Estimated by a model fitted to DFT

At the ML-estimated r²SCAN+rVV10 level, CrSi2-type niobium digermanide (10-10)/trigonal magnesium iodide (01-11) (remark: this method failed a lab check: work of separation) shows a work of separation of 0.9 J/m².